Within ML-DFT-r2SCAN, amorphous Te44Ge18S38 (remark: a learned potential made the glass) is found to have a static dielectric constant of 15.
Within ML-DFT-r2SCAN, melt-quenched amorphous B84C5Zr11 (density 2.234 g/cm³) (remark: a learned potential made the glass) is found to have a static dielectric constant of 18.
Within ML-DFT-r2SCAN, melt-quenched amorphous N32O10Si58 (density 2.881 g/cm³) (remark: a learned potential made the glass) is found to have a static dielectric constant of 12.
amorphous Al75Si19Hf6 oxynitride with 62% N was studied in ML-DFT-r2SCAN (remark: a learned potential made the glass), where its static dielectric constant equals 10.
Within ML-DFT-r2SCAN, melt-quenched amorphous Ba0.62La0.25B0.13O1.19 (remark: a learned potential made the glass) is found to have a static dielectric constant of 18.
amorphous Hf47In32Si21 oxide was studied in ML-DFT-r2SCAN (remark: a learned potential made the glass), where its static dielectric constant equals 14.
Within ML-DFT-r2SCAN, melt-quenched amorphous B0.44Si0.29Y0.27O1.645 (remark: a learned potential made the glass) is found to have a static dielectric constant of 8.
amorphous Si85Al15 oxide was studied in ML-DFT-r2SCAN (remark: a learned potential made the glass), where its static dielectric constant equals 4.1.
melt-quenched amorphous P0.72Al0.19Ca0.09OxNy (N/(N+O) = 0.45) was studied in ML-DFT-r2SCAN (remark: a learned potential made the glass), where its static dielectric constant equals 7.2.
Within ML-DFT-r2SCAN, amorphous Hf73Ga20B7 oxide (remark: a learned potential made the glass) is found to have a static dielectric constant of 17.
melt-quenched amorphous Al0.8Ta0.14La0.06O1.64 was studied in ML-DFT-r2SCAN (remark: a learned potential made the glass), where its static dielectric constant equals 11.
Within ML-DFT-r2SCAN, melt-quenched amorphous Zr0.69W0.17Ge0.14O2.17 (remark: a learned potential made the glass) is found to have a static dielectric constant of 18.
melt-quenched amorphous La0.69Al0.13Hf0.13Si0.05OxNy (N/(N+O) = 0.1) was studied in ML-DFT-r2SCAN (remark: a learned potential made the glass), where its static dielectric constant equals 23.
melt-quenched amorphous Ti0.97Al0.03OxNy (N/(N+O) = 0.14) was studied in ML-DFT-r2SCAN (remark: a learned potential made the glass), where its static dielectric constant equals 33.
Within ML-DFT-r2SCAN, melt-quenched amorphous Ba0.77Nb0.12Si0.11O1.29 (remark: a learned potential made the glass) is found to have a static dielectric constant of 16.
amorphous Zr70Ti15Co15 oxide was studied in ML-DFT-r2SCAN (remark: a learned potential made the glass), where its static dielectric constant equals 23.
Within ML-DFT-r2SCAN, melt-quenched amorphous Zr0.67La0.23Hf0.1O1.885 (remark: a learned potential made the glass) is found to have a static dielectric constant of 24.
Within ML-DFT-r2SCAN, melt-quenched amorphous Al0.7Sr0.19La0.11O1.405 (remark: a learned potential made the glass) is found to have a static dielectric constant of 11.
Within ML-DFT-r2SCAN, melt-quenched amorphous B0.88Y0.12O1.5 (remark: a learned potential made the glass) is found to have a static dielectric constant of 5.4.
melt-quenched amorphous Zn0.64Ga0.27Sn0.09O1.225 was studied in ML-DFT-r2SCAN (remark: a learned potential made the glass), where its static dielectric constant equals 13.
melt-quenched amorphous Si0.57La0.24Ga0.11K0.08O1.705 was studied in ML-DFT-r2SCAN (remark: a learned potential made the glass), where its static dielectric constant equals 9.
Within ML-DFT-r2SCAN, melt-quenched amorphous Sn0.77Ga0.14Ge0.09O1.93 (remark: a learned potential made the glass) is found to have a static dielectric constant of 14.
melt-quenched amorphous As20Ge52Si4Te24 was studied in ML-DFT-r2SCAN (remark: a learned potential made the glass), where its static dielectric constant equals 25.
Within ML-DFT-r2SCAN, melt-quenched amorphous La0.45Zr0.3Hf0.25O1.775 (remark: a learned potential made the glass) is found to have a static dielectric constant of 23.
melt-quenched amorphous Ta0.78Zr0.16Si0.06O2.39 was studied in ML-DFT-r2SCAN (remark: a learned potential made the glass), where its static dielectric constant equals 18.
Within ML-DFT-r2SCAN, melt-quenched amorphous Te0.74Y0.26OxNy (N/(N+O) = 0.28) (remark: a learned potential made the glass) is found to have a static dielectric constant of 19.
amorphous C63Te37 at 2.299 g/cm³ was studied in ML-DFT-r2SCAN (remark: a learned potential made the glass), where its static dielectric constant equals 16.
amorphous Zr50Si28Na22 oxide was studied in ML-DFT-r2SCAN (remark: a learned potential made the glass), where its static dielectric constant equals 13.
Within ML-DFT-r2SCAN, melt-quenched amorphous Sr0.78Hf0.12Ta0.1O1.27 (remark: a learned potential made the glass) is found to have a static dielectric constant of 14.
Within ML-DFT-r2SCAN, amorphous Nb67Co26Ge7 oxide (remark: a learned potential made the glass) is found to have a static dielectric constant of 20.
amorphous Al54La31Hf9Ti6 oxide was studied in ML-DFT-r2SCAN (remark: a learned potential made the glass), where its static dielectric constant equals 15.
Within ML-DFT-r2SCAN, amorphous Sn48Zr41Ga11 oxide (remark: a learned potential made the glass) is found to have a static dielectric constant of 17.